Estimates for ideal, clean interfaces

ML-predicted r2SCAN+rVV10 gives TiC(100) with an Yb(111) overlayer a work of separation (WoS) of 2.12 J/m².
ML-predicted r2SCAN+rVV10 predicts that SnO₂(110) with an YPtSb(110) overlayer has a work of separation (WoS) of 2.07 J/m².
ML-predicted r2SCAN+rVV10 predicts that ZnP₂(001) with a ZrSi₂(010) overlayer (remark: this method failed a lab check: work of separation) has a work of separation (WoS) of 1.97 J/m².
ML-predicted r2SCAN+rVV10 gives Ba₃Nb₂O₈(01-12) with a ScSe(100) overlayer (remark: this method failed a lab check: work of separation) a work of separation (WoS) of 1.03 J/m².
ML-predicted r2SCAN+rVV10 predicts that RhSi(111) with a FePt(100) overlayer has a work of separation (WoS) of 3.67 J/m².
ML-predicted r2SCAN+rVV10 predicts that Fm-3m NbN(100) on I4/mmm Pa(101) has a work of separation (WoS) of 3.61 J/m².
ML-predicted r2SCAN+rVV10 predicts that InOF(100) with an AgAlS₂(110) overlayer has a work of separation (WoS) of 2.02 J/m².
ML-predicted r2SCAN+rVV10 gives Pnma ZrPtGe(001) on P6/mmm YCu5(0001) a work of separation (WoS) of 3.33 J/m².
ML-predicted r2SCAN+rVV10 gives Fm-3m HfC(100) on I4/mmm TaNi2(001) a work of separation (WoS) of 4.27 J/m².
ML-predicted r2SCAN+rVV10 predicts that Pm-3m YbHg(100) on Pnna GeAsSe(001) (remark: this method failed a lab check: work of separation) has a work of separation (WoS) of 2.2 J/m².
ML-predicted r2SCAN+rVV10 gives Mg(10-10) with a CuAl(10-1) overlayer a work of separation (WoS) of 1.86 J/m².
ML-predicted r2SCAN+rVV10 predicts that Mg₂Ge(111) with a LaH₂(111) overlayer (remark: this method failed a lab check: work of separation) has a work of separation (WoS) of 0.93 J/m².